Crystal	Theory	Remark	Result
a-Si<sub>0.7</sub>Al<sub>0.3</sub>O<sub>1.59</sub>N<sub>0.18</sub> in contact with GaN	ML-r²SCAN with hybrid band edges	a learned potential made the glass; this method failed a lab check	conduction band offset (CBO, Si<sub>0.7</sub>Al<sub>0.3</sub>O<sub>1.59</sub>N<sub>0.18</sub> relative to GaN) 3.69 eV
amorphous Si0.8Er0.2O1.9 on 4H-SiC	ML-r²SCAN with hybrid band edges	a learned potential made the glass; this method failed a lab check; 4f levels left out	conduction band offset (CBO, Si<sub>0.8</sub>Er<sub>0.2</sub>O<sub>1.9</sub> relative to 4H-SiC) 2.35 eV
a-Zr<sub>0.8</sub>Ta<sub>0.2</sub>O<sub>2.1</sub> in contact with Si	ML-r²SCAN with hybrid band edges	a learned potential made the glass; this method failed a lab check	conduction band offset (CBO, Zr<sub>0.8</sub>Ta<sub>0.2</sub>O<sub>2.1</sub> relative to Si) 0.97 eV
amorphous Sr0.6Zr0.4O1.02P0.25 on GaN	ML-r²SCAN with hybrid band edges	a learned potential made the glass; this method failed a lab check	conduction band offset (CBO, Sr<sub>0.6</sub>Zr<sub>0.4</sub>O<sub>1.02</sub>P<sub>0.25</sub> relative to GaN) 1.39 eV
a-SiSnO<sub>4</sub> in contact with GaN	ML-r²SCAN with hybrid band edges	a learned potential made the glass; this method failed a lab check	conduction band offset (CBO, SiSnO<sub>4</sub> relative to GaN) 0.31 eV
a-Ta<sub>0.6</sub>Ca<sub>0.4</sub>O<sub>1.9</sub> in contact with 4H-SiC	ML-r²SCAN with hybrid band edges	a learned potential made the glass; this method failed a lab check	conduction band offset (CBO, Ta<sub>0.6</sub>Ca<sub>0.4</sub>O<sub>1.9</sub> relative to 4H-SiC) 0.33 eV
amorphous B0.7Dy0.3O1.5 on monolayer MoS2	ML-r²SCAN with hybrid band edges	a learned potential made the glass; this method failed a lab check; 4f levels left out	conduction band offset (CBO, B<sub>0.7</sub>Dy<sub>0.3</sub>O<sub>1.5</sub> relative to MoS<sub>2</sub>) 3.23 eV
a-Ti<sub>0.6</sub>Pr<sub>0.4</sub>O<sub>1.8</sub> in contact with 4H-SiC	ML-r²SCAN with hybrid band edges	a learned potential made the glass; this method failed a lab check; 4f levels left out	conduction band offset (CBO, Ti<sub>0.6</sub>Pr<sub>0.4</sub>O<sub>1.8</sub> relative to 4H-SiC) -0.17 eV
a-Ga<sub>2</sub>Si<sub>2</sub>Se<sub>9</sub> in contact with Si	ML-r²SCAN with hybrid band edges	a learned potential made the glass; this method failed a lab check	conduction band offset (CBO, Ga<sub>2</sub>Si<sub>2</sub>Se<sub>9</sub> relative to Si) 1.18 eV
amorphous Al0.8Nd0.2O1.5 on monolayer WS2	ML-r²SCAN with hybrid band edges	a learned potential made the glass; this method failed a lab check; 4f levels left out	conduction band offset (CBO, Al<sub>0.8</sub>Nd<sub>0.2</sub>O<sub>1.5</sub> relative to WS<sub>2</sub>) 2.33 eV
a-TbGdO<sub>3</sub> in contact with SiGe	ML-r²SCAN with hybrid band edges	a learned potential made the glass; this method failed a lab check; 4f levels left out	conduction band offset (CBO, TbGdO<sub>3</sub> relative to SiGe) 1.91 eV
a-La<sub>0.9</sub>Hf<sub>0.1</sub>O<sub>0.94</sub>N<sub>0.4</sub> in contact with GaN	ML-r²SCAN with hybrid band edges	a learned potential made the glass; this method failed a lab check	conduction band offset (CBO, La<sub>0.9</sub>Hf<sub>0.1</sub>O<sub>0.94</sub>N<sub>0.4</sub> relative to GaN) 0.73 eV
a-Ca<sub>2</sub>O<sub>5</sub> in contact with 3C-SiC	ML-r²SCAN with hybrid band edges	a learned potential made the glass; this method failed a lab check	conduction band offset (CBO, Ca<sub>2</sub>O<sub>5</sub> relative to 3C-SiC) 2.57 eV
a-Si<sub>0.7</sub>La<sub>0.3</sub>O<sub>1.85</sub> in contact with monolayer MoS<sub>2</sub>	ML-r²SCAN with hybrid band edges	a learned potential made the glass; this method failed a lab check	conduction band offset (CBO, Si<sub>0.7</sub>La<sub>0.3</sub>O<sub>1.85</sub> relative to MoS<sub>2</sub>) 3.09 eV
amorphous Ge0.8Nd0.2O1.9 on 4H-SiC	ML-r²SCAN with hybrid band edges	a learned potential made the glass; this method failed a lab check; 4f levels left out	conduction band offset (CBO, Ge<sub>0.8</sub>Nd<sub>0.2</sub>O<sub>1.9</sub> relative to 4H-SiC) 0.12 eV
amorphous Ti0.8Be0.2O1.8 on monolayer WSe2	ML-r²SCAN with hybrid band edges	a learned potential made the glass; this method failed a lab check	conduction band offset (CBO, Ti<sub>0.8</sub>Be<sub>0.2</sub>O<sub>1.8</sub> relative to WSe<sub>2</sub>) -0.21 eV
a-Ta<sub>0.7</sub>Hf<sub>0.3</sub>O<sub>2.35</sub> in contact with AlGaAs<sub>2</sub>	ML-r²SCAN with hybrid band edges	a learned potential made the glass; this method failed a lab check	conduction band offset (CBO, Ta<sub>0.7</sub>Hf<sub>0.3</sub>O<sub>2.35</sub> relative to AlGaAs<sub>2</sub>) 0.60 eV
a-Nb<sub>0.9</sub>Ga<sub>0.1</sub>O<sub>2.4</sub> in contact with monolayer MoS<sub>2</sub>	ML-r²SCAN with hybrid band edges	a learned potential made the glass; this method failed a lab check	conduction band offset (CBO, Nb<sub>0.9</sub>Ga<sub>0.1</sub>O<sub>2.4</sub> relative to MoS<sub>2</sub>) 0.43 eV
a-Zr<sub>0.8</sub>Sc<sub>0.2</sub>O<sub>1.9</sub> in contact with monolayer WS<sub>2</sub>	ML-r²SCAN with hybrid band edges	a learned potential made the glass; this method failed a lab check	conduction band offset (CBO, Zr<sub>0.8</sub>Sc<sub>0.2</sub>O<sub>1.9</sub> relative to WS<sub>2</sub>) 1.61 eV
a-InNbO<sub>4</sub> in contact with 4H-SiC	ML-r²SCAN with hybrid band edges	a learned potential made the glass; this method failed a lab check	conduction band offset (CBO, InNbO<sub>4</sub> relative to 4H-SiC) -0.69 eV
a-Si<sub>0.6</sub>Hf<sub>0.4</sub>O<sub>1.45</sub>N<sub>0.36</sub> in contact with monolayer MoS<sub>2</sub>	ML-r²SCAN with hybrid band edges	a learned potential made the glass; this method failed a lab check	conduction band offset (CBO, Si<sub>0.6</sub>Hf<sub>0.4</sub>O<sub>1.45</sub>N<sub>0.36</sub> relative to MoS<sub>2</sub>) 2.31 eV
a-Hf<sub>0.8</sub>Al<sub>0.2</sub>O<sub>1.9</sub> in contact with monolayer WS<sub>2</sub>	ML-r²SCAN with hybrid band edges	a learned potential made the glass; this method failed a lab check	conduction band offset (CBO, Hf<sub>0.8</sub>Al<sub>0.2</sub>O<sub>1.9</sub> relative to WS<sub>2</sub>) 1.94 eV
a-Ti<sub>0.6</sub>Al<sub>0.4</sub>O<sub>1.31</sub>N<sub>0.33</sub> in contact with 4H-SiC	ML-r²SCAN with hybrid band edges	a learned potential made the glass; this method failed a lab check	conduction band offset (CBO, Ti<sub>0.6</sub>Al<sub>0.4</sub>O<sub>1.31</sub>N<sub>0.33</sub> relative to 4H-SiC) -0.50 eV
amorphous Ge0.5Si0.5O1.09N0.27 on monolayer WSe2	ML-r²SCAN with hybrid band edges	a learned potential made the glass; this method failed a lab check	conduction band offset (CBO, Ge<sub>0.5</sub>Si<sub>0.5</sub>O<sub>1.09</sub>N<sub>0.27</sub> relative to WSe<sub>2</sub>) 1.09 eV
a-Zr<sub>0.9</sub>Si<sub>0.1</sub>O<sub>2</sub> in contact with monolayer WSe<sub>2</sub>	ML-r²SCAN with hybrid band edges	a learned potential made the glass; this method failed a lab check	conduction band offset (CBO, Zr<sub>0.9</sub>Si<sub>0.1</sub>O<sub>2</sub> relative to WSe<sub>2</sub>) 1.08 eV
a-B<sub>2</sub>Ca<sub>2</sub>O<sub>5</sub> in contact with GaN	ML-r²SCAN with hybrid band edges	a learned potential made the glass; this method failed a lab check	conduction band offset (CBO, B<sub>2</sub>Ca<sub>2</sub>O<sub>5</sub> relative to GaN) 2.67 eV
a-HoO<sub>1.09</sub>N<sub>0.27</sub> in contact with GaN	ML-r²SCAN with hybrid band edges	a learned potential made the glass; this method failed a lab check; 4f levels left out	conduction band offset (CBO, Ho<sub>1</sub>O<sub>1.09</sub>N<sub>0.27</sub> relative to GaN) 1.01 eV
amorphous Pr0.8Al0.2O1.5 on InP	ML-r²SCAN with hybrid band edges	a learned potential made the glass; this method failed a lab check; 4f levels left out	conduction band offset (CBO, Pr<sub>0.8</sub>Al<sub>0.2</sub>O<sub>1.5</sub> relative to InP) 2.53 eV
a-Ta<sub>0.6</sub>Zr<sub>0.4</sub>O<sub>2.3</sub> in contact with GaN	ML-r²SCAN with hybrid band edges	a learned potential made the glass; this method failed a lab check	conduction band offset (CBO, Ta<sub>0.6</sub>Zr<sub>0.4</sub>O<sub>2.3</sub> relative to GaN) 1.32 eV
a-Nb<sub>0.8</sub>Si<sub>0.2</sub>O<sub>2.4</sub> in contact with Ga<sub>2</sub>AsSb	ML-r²SCAN with hybrid band edges	a learned potential made the glass; this method failed a lab check	conduction band offset (CBO, Nb<sub>0.8</sub>Si<sub>0.2</sub>O<sub>2.4</sub> relative to Ga<sub>2</sub>AsSb) 1.05 eV
a-Y<sub>0.6</sub>Hf<sub>0.4</sub>O<sub>1.03</sub>N<sub>0.44</sub> in contact with monolayer WS<sub>2</sub>	ML-r²SCAN with hybrid band edges	a learned potential made the glass; this method failed a lab check	conduction band offset (CBO, Y<sub>0.6</sub>Hf<sub>0.4</sub>O<sub>1.03</sub>N<sub>0.44</sub> relative to WS<sub>2</sub>) 2.53 eV
a-Al<sub>0.8</sub>Ta<sub>0.2</sub>O<sub>1.7</sub> in contact with Si	ML-r²SCAN with hybrid band edges	a learned potential made the glass; this method failed a lab check	conduction band offset (CBO, Al<sub>0.8</sub>Ta<sub>0.2</sub>O<sub>1.7</sub> relative to Si) 1.32 eV